| Crystal | Space group | System | Theory | Remark | Result |
|---|---|---|---|---|---|
| CaS(100) (Fm-3m)/CaH2(011) (Pnma) stack | - | - | ML-r²SCAN+rVV10 with HSE06 band edges | - | band offset VBM(CaS) − VBM(CaH2) 0.26 eV |
| P4/nmm LaSF(001) on Fm-3m LiCl(100) | - | - | ML-r²SCAN+rVV10 | this method failed a lab check | interfacial work of separation 0.48 J m-2 |
| PdIn on Ge(110) | - | - | ML-r2SCAN meta-GGA | - | areal energy density of the interface 0.71 J m-2 |
| Hg2Ca6NS | No. 123 | - | ML-r²SCAN+rVV10 | - | shear elastic modulus 31.4 GPa |
| SnGaNa | No. 216 | - | ML-r²SCAN+rVV10 | - | bulk modulus 42.3 GPa |
| HfBaS3 | No. 167 | Ba and Hf on each other's sites, charge: 0 | ML-r2SCAN meta-GGA | - | antisite pair formation energy (nearby sites) 5.00 eV |
| W3La/a-HfO2 gate stack | - | - | ML-r2SCAN meta-GGA | a learned potential made the glass; this method failed a lab check | effective gate work function φ_m,eff 3.34 eV |
| Nd2C3N6(10-14) | No. 167 | - | ML-DFT (PBEsol) | - | γ_surf 0.54 J m-2 |
| film of a-Ga0.6Mg0.4N1.7 on GaN | - | - | ML-r²SCAN with hybrid band edges | a learned potential made the glass; this method failed a lab check | electron tunneling barrier 0.52 eV |
| Co2Si(001) (Pnma) contact on AlGaN2(010) (Pmc21) [wurtzite (10-10)] | - | - | ML-r²SCAN+rVV10 with HSE06 band edges | this method failed a lab check | n-type SBH 2.03 eV |
| BaPt2GeS4 | I222 | (010) surface | ML-r2SCAN meta-GGA | - | VBM depth below vacuum 5.40 eV |
| W2ScAgO8 | No. 13 | tungsten on the scandium site (WSc) | ML-DD-RSH-CAM | further charges may be stable | donor level (0/+1) above E_v 3.23 eV |
| amorphous Si0.93Hf0.07OxNy (N/(N+O) = 0.81) | - | - | ML-r2SCAN meta-GGA | a learned potential made the glass | ε_s 8.7 |
| PdSn4 | I41/acd | Pd and Sn on each other's sites, charge: 0 | ML-r2SCAN meta-GGA | - | antisite pair formation energy (nearby sites) 1.41 eV |
| interface between RhPb2 and InGaAs2(110) | - | - | ML-r2SCAN meta-GGA | - | areal energy density of the interface 0.50 J m-2 |
| amorphous Si0.46Ta0.43Al0.11OxNy (N/(N+O) = 0.17) | - | - | an ML model of a learned potential | - | volumetric mass density 4.66 g/cm³ |
| V2TlTe4 | No. 12 | - | ML-PBEsol + SOC | - | intrinsic resistivity at 300 K 161 μΩ cm |
| crystalline GaAlMg2 on amorphous ZrO2 | - | - | ML-r2SCAN meta-GGA | a learned potential made the glass | unrelaxed work of separation 2.12 J m-2 |
| PdLaAlS4 | P2/c | - | ML-r²SCAN+rVV10 | - | bulk modulus 62 GPa |
| Ir2P on AlP(110) | - | - | ML-r2SCAN meta-GGA | - | areal energy density of the interface 0.68 J m-2 |
| Tc3Ir on amorphous ZrO2 | - | - | ML-r2SCAN meta-GGA | a learned potential made the glass; this method failed a lab check | effective gate work function φ_m,eff 4.36 eV |
| AuPdMg2 | No. 123 | - | ML-r2SCAN meta-GGA | - | free-carrier plasma frequency 7.82 eV |
| Fm-3m Pt(111) on I4/mcm SrS2(001) | - | - | ML-r²SCAN+rVV10 | this method failed a lab check | interfacial work of separation 2.40 J m-2 |
| Ti2Nb4As3Se2 | Cmm2 | - | ML-r2SCAN meta-GGA | - | free-carrier plasma frequency 2.41 eV |
| Zn7Cu5Y(132) | No. 44 | - | ML-r2SCAN meta-GGA | - | γ_surf 1.40 J m-2 |
| Cs8SnGeS8 | Pmn21 | Cs vacancy | ML-r²SCAN+rVV10 with HSE06 band edges | further charges may be stable | donor level (0/+1) above E_v 0.53 eV |
| interface between Lu5Si3 and Ga2AsP(001) | - | - | ML-r²SCAN with HSE06 band edges | this method failed a lab check | n-type SBH 0.70 eV |
| Hg6Te2Se4S3 | C2/c | (100) surface, from the bulk band edges | ML-r²SCAN+rVV10 | - | VBM depth below vacuum 5.55 eV |
| CaF2 | P42/mnm | (100) surface, from the bulk band edges | ML-r2SCAN meta-GGA | - | VBM depth below vacuum 9.44 eV |
| film of a-N0.8Zr0.2O2.4 on Si | - | - | ML-r²SCAN with hybrid band edges | a learned potential made the glass; this method failed a lab check | electron tunneling barrier 1.69 eV |
| amorphous SiO2/HfO2 gate stack with 75% Nd–25% Sr oxide dipole layer | - | - | ML-r2SCAN meta-GGA | a learned potential made the glass; this method failed a lab check; the HfO2 is largely crystalline | V_th shift -0.774 V |
| AuNiTe | No. 8 | - | ML-r2SCAN meta-GGA | - | shear elastic modulus 22.7 GPa |